Surrogate-model predictions

Compound & Functional & Work of separation [J m-2] \\
\hline
orthorhombic MoGe₂(001) on a hexagonal Nb₂GaC(10-10) substrate & estimated r2SCAN+rVV10 & 2.67 \\
P4/mmm TaRu(110) on Pbam Ru5Si3(010) & estimated r2SCAN+rVV10 & 5.02 \\
D88 Ti₅Si₃(0001) on a body-centered cubic Nb(110) substrate & estimated r2SCAN+rVV10 & 4.02 \\
orthorhombic Mo₂C(101) on a delafossite PtCoO₂(01-12) substrate & estimated r2SCAN+rVV10 & 3.06 \\